Machine-learning estimates for materials that may not exist.

With ML-r2SCAN, we obtain for CoSnSi2 (space group #2) an abs(P(E_F)) of 2.3 %.
Calculations on TaVPt2 (space group #139) with ML-r2SCAN yield an abs(P(E_F)) of 0.0 %.